Approximate values from a learned model for materials that may not exist (not first-principles results)

## cadmium selenide (space group P4/nmm, no. 129)
ML-r²SCAN+rVV10 results
average linear thermal expansivity at T = 300 K: 9.2 ppm/°C

## HfSc4As5 (space group I4mm, no. 107)
ML-r2SCAN results
average linear thermal expansivity at T = 300 K: 9.8 ppm/°C

## Ag4Ir8HfSc3 (space group P3221, no. 154)
ML-r²SCAN, quasi-harmonic to first order results
mean linear thermal expansion coefficient at 300 K from r2SCAN: 8.7 ppm/°C

## TaTi7O8 (space group Fm-3m, no. 225)
ML-r2SCAN results
average linear thermal expansivity at T = 300 K: 7.1 ppm/°C

## B6MoO12 (space group R-3, no. 148)
ML-r²SCAN, quasi-harmonic to first order results
mean linear thermal expansion coefficient at 300 K from r2SCAN: 14.1 ppm/°C

## Zr3AlC2 (space group P63/mmc)
ML-r2SCAN results
average linear thermal expansivity at T = 300 K: 6.6 ppm/°C

## Sr2Dy21Cd17Fe35 (space group P-42m)
ML-r²SCAN, quasi-harmonic to first order results
mean linear thermal expansion coefficient at 300 K from r2SCAN: 11.4 ppm/°C

## ZnPt2LaSi (space group P4/nmm, no. 129)
ML-r²SCAN, quasi-harmonic to first order results
mean linear thermal expansion coefficient at 300 K from r2SCAN: 11.7 ppm/°C